La8V3PS4 (space group R-3m) / ML-r2SCAN+rVV10 / C11: 104 GPa
HgAl2SiAs4 (space group I212121) / ML-r2SCAN+rVV10 / C11: 115 GPa